Estimates, from a fitted model

Columns: ML-estimated thermal conductivity [W/(m K)]; ML-estimated bulk modulus [gigapascals]; ML-estimated formation enthalpy [eV/at.]; ML-estimated highest phonon frequency [cm⁻¹]; ML-estimated characteristic Debye temperature [kelvin]
NaLaSeO 2.93, 54, -2.58, 416, 274
NaBiSO 1.20, 46.1, -1.15, 485, 230
BaPd3F8 1.82, 57, -2.25, 507, 224
GeC (P6_3mc) 443, 197, 0.12, 791, 738
Rh3Ge2Se6 2.39, 81, -0.47, 286, 262
Cd3Ge2Te6 0.87, 31.3, -0.31, 234, 154
Zn0.86Be0.14Se 4.69, 69, -0.88, 458, 284
BaMg4Cd4Te6Se3 0.84, 39.9, -0.98, 285, 178
ZrFeSb (F-43m) 12.3, 119, -0.58, 255, 332
IrAgTe2 9.3, 74, -0.21, 181, 163
Al0.172Ga1.548As0.26Se3 0.98, 37.1, -0.71, 379, 230
Mg3Ge2 3.39, 54, -0.28, 284, 402
Cs2CaV2Cl2O6 1.17, 27.0, -2.54, 956, 242
Fe0.778Zr0.28In0.0377Al0.9043 7.5, 139, -0.41, 395, 499
NbCoSi 10.8, 220, -0.70, 446, 557
Al5O12Pr3 7.7, 173, -3.61, 851, 619
Sm2Co12P7 (P-6) 3.26, 182, -0.78, 436, 457
Cd0.14Zn0.86Te 3.75, 48.6, -0.58, 191, 211
Cd0.9Mg0.1Te (F-43m) 2.20, 41.1, -0.55, 231, 160
AgPd2 93, 161, -0.04, 202, 266
LiGd(WO4)2 3.03, 112, -2.69, 919, 340
PdMo2S6 18.8, 43.8, -0.64, 475, 258
ordered NiSb0.5P0.5 30.5, 130, -0.42, 387, 322
Cu3NbS3.7Se0.3 (P-43m) 3.27, 44.7, -0.71, 431, 289
ErSb2Pd 12.4, 87, -0.85, 182, 217
Nb2PdO6 5.00, 157, -2.35, 862, 442
Nb0.1Ta0.9 (Im-3m) 53, 195, -0.04, 189, 253
As10Ba2Cd3Ge7 1.43, 49.8, -0.33, 286, 241
ZrIrBi 6.5, 149, -0.81, 189, 253
NaGd(WO4)2 2.93, 107, -2.68, 904, 326
Al2N0.09O2.91 13.7, 228, -3.41, 879, 952
BaAlHPbO5 2.02, 82, -2.21, 1524, 332